TlSmCr2O8 [P4/nnc] by ML-r2SCAN → static dielectric constant κ 13.0
monolayer MoSi2N4 on Zn(0001) by ML-r2SCAN+rVV10 → unrelaxed W_sep 0.37 J/m2
Mg2Zr3V3Ni2O16 [P-4b2] by ML-r2SCAN+U → m_h* 16.8 m_0
a-Ge19Te64Se17 (at.%) by ML-r2SCAN+rVV10 (remark: a learned potential made the glass) → modulus of elasticity 18.2 GPa
La8AgAu3N3 [P-43m] by ML-r2SCAN → estimated band-gap energy 0.00 eV
amorphous Al64Sb36 oxynitride with 26% N by ML-HSE06 (remark: a learned potential made the glass) → estimated gap with tail states 3.16 eV
fcc Pt (110)/rhombohedral LaAlO3 (10-14) by ML-r2SCAN+rVV10 with HSE06 band edges (remark: this method failed a lab check) → φ_Bn 2.56 eV
AgGeTeF6 [C2/c] by ML-r2SCAN (remark: without LO-TO splitting) → highest optical phonon frequency at Γ 594 cm⁻¹
Bi7TiSb24S48 [P-1] by ML-r2SCAN+rVV10 → estimated band-gap energy 0.54 eV
TiSb(PO4)3 [R3c] by ML-r2SCAN → optical dielectric constant 3.04
CrNi20Sb2As (11-20) [P-3m1] by ML-r2SCAN → work function 4.53 eV
Pt(001) on Na2O(111) (antifluorite structure) by ML-r2SCAN+rVV10 with HSE06 band edges → φ_Bn 2.57 eV
a-H53Si47 (mass density 2.216 g cm⁻³) by ML-r2SCAN+rVV10 (remark: a learned potential made the glass) → formation energy E_f 0.24 eV/atom
RbBeCl3 [P212121] by ML-r2SCAN (remark: without LO-TO splitting) → highest optical phonon frequency at Γ 665 cm⁻¹
CrSi2Te9Ru4 [Cm] by ML-HSE06 → estimated band-gap energy 0.10 eV
V deposited on GaN (0001) by ML-r2SCAN → interfacial energy σ -0.84 J/m2
Ca4Ag4BAl3S12 [R3] by ML-HSE06 → estimated band-gap energy 3.16 eV
GaSb0.75As0.25/Cd0.375Zn0.625Se heterojunction on a (110) InP substrate by ML-HSE06+SOC (remark: this method failed a lab check) → CBO (Zn0.625Cd0.375Se relative to GaAs0.25Sb0.75) -0.43 eV
Cs2La3Cu3Te8 [P-1] by ML-r2SCAN (remark: without LO-TO splitting) → highest optical phonon frequency at Γ 179 cm⁻¹
CoRh2Se4 [C2/m] by ML-r2SCAN → ω_p 1.31 eV
crystalline IrNb/a-Al2O3 interface by ML-r2SCAN (remark: a learned potential made the glass) → rigid work of separation 3.34 J/m2
a-(Y2O3)0.389(HfO2)0.611 by ML-r2SCAN+rVV10 (remark: a learned potential made the glass) → mass per unit volume 7.10 g/cc
a-(Al2O3)0.261(SiO2)0.507(Na2O)0.231 by ML-r2SCAN+rVV10 (remark: a learned potential made the glass) → mass per unit volume 2.47 g/cc
a-B12Se88 (at.%) by ML-r2SCAN+rVV10 (remark: a learned potential made the glass) → formation energy E_f -0.05 eV/atom
GeTaN3 (101) [Cc] by ML-r2SCAN → ionisation energy 5.85 eV
Y3(BO3)S3 [P-1] by ML-HSE06 → estimated band-gap energy 2.59 eV
KHf3CrTe7 [R-3m] by ML-r2SCAN → resistivity ρ at 300 K 127 μΩ-cm
Ca2Ag6Ti (012) [Amm2] by ML-PBEsol → work function 3.59 eV
tetragonal MnIr (110)/orthorhombic ZnGeN2 (010) by ML-r2SCAN+rVV10 with HSE06 band edges (remark: this method failed a lab check) → φ_Bn 1.31 eV
Re3Zn/a-HfO2 interface by ML-r2SCAN (remark: a learned potential made the glass) → rigid work of separation 1.62 J/m2
crystalline HfTiC2/a-HfO2 interface, with 2 O/nm² at the interface by ML-r2SCAN (remark: a learned potential made the glass; this method failed a lab check) → effective workfunction Φ_eff 3.82 eV
ZrFe3B2 [P6/mmm] by ML-r2SCAN → E_form -0.29 eV/atom